Surrogate-model predictions for possibly hypothetical materials (not first-principles results).

Formula & Symmetry & System & Method & Result \\
\hline
BiGaCo2Ti2 & I-42d, no. 122 & temperature: 300 K & ML-r2SCAN & median heat-carrier MFP 79 nm \\
CoAgCu & P21/m, no. 11 & - & ML-r2SCAN & maximum Drude plasma frequency 6.1 eV \\
Ta3W4V4 & C2/m, no. 12 & - & ML-r2SCAN & bulk resistivity × electron mean free path 8 ×10⁻¹⁶ Ω m² \\
PtPd2Sr & R-3m, no. 166 & - & ML-r2SCAN & spin-orbit-corrected formation energy per atom -0.6 eV/atom \\
PdRhBa2Sb4 & Amm2, no. 38 & - & ML-r2SCAN+rVV10 & bulk resistivity times mean free path along the axis where the product is largest 58 ×10⁻¹⁶ Ω m² \\
C12H11N2O8V & P21/m, no. 11 & - & ML-r2SCAN+rVV10 shifted to the HSE06 gap & direct absorption coefficient at 589 nm 0 per μm \\
interface of Si1−xGex (x = 0.1875) with Ge (substrate: Si0.65625Ge0.34375(001)) & - & - & ML-HSE06 + spin-orbit coupling & predicted Eg(Ge) 0.60 eV \\
NbN (100) [Fm-3m]/NiAl (111) [Pm-3m] interface & - & - & ML-r2SCAN+rVV10 & CPD -1.3 eV \\
Nb2Ca3O8 & C2/m, no. 12 & - & ML-r2SCAN & predicted logarithmic volume derivative of the minimum direct bandgap -1.0 eV \\
CoZrAs2 & P4/nmm, no. 129 & - & ML-r2SCAN & current spin polarization 12 % \\
MgMnP4O12 & P1 & - & ML-r2SCAN+U shifted to the HSE06 gap & theoretical maximum power conversion efficiency of a 0.5 μm thick solar cell from direct absorption 0 % \\
Pt2InNi & P4/mmm, no. 123 & - & ML-r2SCAN & DOS at EF 0.51 per eV per atom \\